Estimated by a model fitted to DFT

Compound & Functional & Remark & Ideal work of separation [J/m^2] \\
\hline
P213 FeSi(100) on Fm-3m LiBr(100) & estimated r²SCAN+rVV10 & - & 0.59 \\
TiB$_2$(10$\bar{1}$1) on top of Zr$_3$AlN(001) & estimated r²SCAN+rVV10 & - & 3.25 \\
LaPt$_2$(111) on top of Ca(110) & estimated r²SCAN+rVV10 & - & 2.22 \\
I4/m Hf5Te4(110) on P4/mmm MnIr(110) & estimated r²SCAN+rVV10 & - & 2.45 \\
Nb$_3$Ge(110) on top of InGaSb$_2$(100) [zincblende (110)] & estimated r²SCAN+rVV10 & this method failed a lab check: work of separation & 3.02 \\
I4/mmm Gd2BiO2(001) on Cmmm CdUO4(010) & estimated r²SCAN+rVV10 & this method failed a lab check: work of separation & 2.7 \\
Nb$_3$Al$_2$C(100) on top of InNbO$_4$(010) & estimated r²SCAN+rVV10 & this method failed a lab check: work of separation & 2.46 \\
Fd-3m Mg2GeO4(110) on Pnma CaZrO3(001) & estimated r²SCAN+rVV10 & - & 2.87 \\
P63/mmc PtSn(10-10) on Fm-3m CoSi2(111) & estimated r²SCAN+rVV10 & - & 1.87 \\
Zn(0001) on Zr-ended Zr2SnC(0001) (211 MAX structure) & estimated r²SCAN+rVV10 & this method has passed no lab check, and failed one on pairs that react & 3.04 \\
Ca(100) on top of BaSrTi$_2$O$_6$(110) [perovskite (100)] & estimated r²SCAN+rVV10 & this method failed a lab check: work of separation & 2.83 \\
NbB$_2$(10$\bar{1}$1) on top of RbLuO$_2$(0001) & estimated r²SCAN+rVV10 & this method failed a lab check: work of separation & 0.5 \\